1. P63/mmc PtSn(10-10) on Fm-3m BaTe(100): ML-r2SCAN+rVV10 with HSE06 band edges (remark: this method failed a lab check) E_c − E_F at the interface 0.80 eV
2. Pm-3m VTc(110) on I41/amd HfSiO4(101): ML-r2SCAN+rVV10 with HSE06 band edges (remark: this method failed a lab check) E_c − E_F at the interface 3.00 eV
3. hexagonal NbN (10-10)/ferroelectric orthorhombic HfO2 (100) Schottky contact: ML-r2SCAN+rVV10 with HSE06 band edges (remark: this method failed a lab check) E_c − E_F at the interface 2.87 eV
4. β-W (111)/perovskite GdScO3 (110) Schottky contact, lattice match 2: ML-r2SCAN+rVV10 with HSE06 band edges (remark: this method failed a lab check; 4f levels left out) E_c − E_F at the interface 2.34 eV
5. Pnma ZrPtGe(001) on F-43m CdSe(110): ML-r2SCAN+rVV10 with HSE06 band edges (remark: this method failed a lab check) E_c − E_F at the interface -0.27 eV
6. CsCl-type ThTe (100)/monoclinic HgCdO2 (11-1) Schottky contact: ML-r2SCAN+rVV10 with HSE06 band edges (remark: this method failed a lab check) E_c − E_F at the interface -0.09 eV
7. Fm-3m TbAs(100) on Pbca ZnSb(001): ML-r2SCAN+rVV10 with HSE06 band edges (remark: this method failed a lab check; 4f levels left out) E_c − E_F at the interface 0.53 eV
8. cubic FeCo (110)/palmierite-type Ba3V2O8 (01-15) Schottky contact: ML-r2SCAN+rVV10 with HSE06 band edges (remark: this method failed a lab check) E_c − E_F at the interface 1.03 eV
9. rhombohedral Bi4Se3 (0001)/hexagonal SrCuAs (10-12) Schottky contact: ML-r2SCAN+rVV10 with HSE06 band edges (remark: this method failed a lab check) E_c − E_F at the interface 0.65 eV
10. cubic NbC (100)/X1-La2SiO5 (010) Schottky contact, lattice match 2: ML-r2SCAN+rVV10 with HSE06 band edges (remark: this method failed a lab check) E_c − E_F at the interface 2.19 eV
11. P-6m2 MoP(10-11) on P63mc CdS(10-10): ML-r2SCAN+rVV10 with HSE06 band edges (remark: this method failed a lab check) E_c − E_F at the interface 0.32 eV
12. Fm-3m Pt(100) on Fdd2 Sr3As4(010): ML-r2SCAN+rVV10 with HSE06 band edges (remark: this method failed a lab check) E_c − E_F at the interface 0.51 eV
13. orthorhombic PtSi (011)/monoclinic HfSe3 (001) Schottky contact: ML-r2SCAN+rVV10 with HSE06 band edges (remark: this method failed a lab check) E_c − E_F at the interface 0.19 eV
14. P63/mmc Ti2AlC(0001) on Fm-3m PbSe(100), fit 2: ML-r2SCAN+rVV10 with HSE06 band edges (remark: this method failed a lab check) E_c − E_F at the interface 0.03 eV
15. fcc Ag (111)/orthorhombic ZnSb (100) Schottky contact, lattice match 3: ML-r2SCAN+rVV10 with HSE06 band edges (remark: this method failed a lab check) E_c − E_F at the interface 0.59 eV
16. hexagonal Ti5Si3 (10-10)/cubic Rb2O (111) Schottky contact: ML-r2SCAN+rVV10 with HSE06 band edges (remark: this method failed a lab check) E_c − E_F at the interface 1.40 eV
17. cubic YPt3 (110)/orthorhombic YCuS2 (100) Schottky contact: ML-r2SCAN+rVV10 with HSE06 band edges (remark: this method failed a lab check) E_c − E_F at the interface 1.23 eV
18. orthorhombic ScGe2 (021)/monoclinic Cu2SiS3 (010) Schottky contact: ML-r2SCAN+rVV10 with HSE06 band edges (remark: this method failed a lab check) E_c − E_F at the interface 1.46 eV
19. trigonal Ag2F (10-10)/rhombohedral FeBO3 (0001) Schottky contact: ML-r2SCAN+rVV10 with HSE06 band edges (remark: this method failed a lab check) E_c − E_F at the interface 1.10 eV
20. bcc Mo (100)/cubic InP (100) Schottky contact, lattice match 2: ML-r2SCAN+rVV10 with HSE06 band edges (remark: this method failed a lab check) E_c − E_F at the interface 0.53 eV
21. MAX-phase Ti2AlN (0001)/zircon-type ZrSiO4 (110) Schottky contact: ML-r2SCAN+rVV10 with HSE06 band edges (remark: this method failed a lab check) E_c − E_F at the interface 1.33 eV
22. cubic MgAg (110)/A-type Nd2O3 (0001) Schottky contact: ML-r2SCAN+rVV10 with HSE06 band edges (remark: this method failed a lab check; 4f levels left out) E_c − E_F at the interface 1.51 eV
23. Pnma CoB(210) on Fm-3m CdO(100), fit 2: ML-r2SCAN+rVV10 with HSE06 band edges (remark: this method failed a lab check) E_c − E_F at the interface -0.95 eV
24. P6/mmm NbAu2(10-10) on R3m MoS2(0001): ML-r2SCAN+rVV10 with HSE06 band edges (remark: this method failed a lab check) E_c − E_F at the interface 0.55 eV
25. cubic NiAl (110)/trigonal SrZn2As2 (0001) Schottky contact: ML-r2SCAN+rVV10 with HSE06 band edges (remark: this method failed a lab check) E_c − E_F at the interface 0.65 eV
26. Fm-3m Al(111) on Fm-3m NiO(100), fit 2: ML-r2SCAN+rVV10 with HSE06 band edges (remark: this method failed a lab check) E_c − E_F at the interface 2.19 eV
27. monoclinic Ni5Ge3 (100)/monoclinic Y2SiO5 (10-1) Schottky contact: ML-r2SCAN+rVV10 with HSE06 band edges (remark: this method failed a lab check) E_c − E_F at the interface 2.64 eV
28. D03 LaMg3 (110)/rhombohedral MoS2 (0001) Schottky contact: ML-r2SCAN+rVV10 with HSE06 band edges (remark: this method failed a lab check) E_c − E_F at the interface 0.46 eV
29. bcc Na (111)/tetragonal BaCu2O2 (100) Schottky contact: ML-r2SCAN+rVV10 with HSE06 band edges (remark: this method failed a lab check) E_c − E_F at the interface 0.36 eV
30. fluorite-type NiSi2 (110)/trigonal CaMg2As2 (0001) Schottky contact: ML-r2SCAN+rVV10 with HSE06 band edges (remark: this method failed a lab check) E_c − E_F at the interface 1.30 eV
31. hexagonal Pt2B (0001)/trigonal SrSb2O6 (10-11) Schottky contact: ML-r2SCAN+rVV10 with HSE06 band edges (remark: this method failed a lab check) E_c − E_F at the interface 1.31 eV
32. P4/mmm MnPt(001) on P-421m AgYTe2(101): ML-r2SCAN+rVV10 with HSE06 band edges (remark: this method failed a lab check) E_c − E_F at the interface 0.69 eV